Estimates, from a fitted model

For each compound: ML-estimated energy gap [electron volts]; ML-estimated Debye temperature [K]; ML-estimated dielectric constant; ML-estimated bulk modulus K [GPa]
Al₄SnS₇, 3.38 304 13.6 31.9
CdAl₂S₃.₆O₀.₄ (#227), 3.51 346 9.8 83
Na₃WBrO₄, 4.80 266 6.1 34.6
La₇MgInFe₄S₁₇, 1.19 284 20.4 70
TbV3O9, 2.56 372 11.6 74
YCu₃S₃, 1.67 306 13.9 78
Na₀.₉₅Li₀.₀₅O (#194), 2.97 457 7.4 48.6
Ag2Cs2Ga5NbS12, 2.51 221 9.0 28.1
Ba0.9Gd0.1IrO3, 0.38 311 19.3 137
Cs2Cd2S3O12, 5.22 263 7.2 30.9
TiTeO, 0.38 253 26.5 38.5
HSnF, 3.33 200 12.2 22.5
Rb₂AgPSe₄, 2.03 147 8.2 18.7
K3InP2, 1.35 225 10.9 22.5
AlP0.01As0.99, 2.17 394 10.2 74
Al4Ba6La14O33, 5.08 380 23.9 116
H₃OBr, 5.99 233 6.6 14.5
Al₂BAs₃O₁₂, 5.76 438 5.4 44.6
Cd₃AsS₄Cl, 2.57 214 12.8 38.0
CdGa1.3Al0.7Se4, 2.69 230 9.6 43.1
BrAg₃Se (#221), 0.83 143 16.9 44.1
Tl2Al0.04In1.96SeS3, 2.28 162 33.1 30.3
CaZn1.97Be0.03P2, 1.74 406 16.2 72
Li3CoB2O6, 3.03 599 7.3 81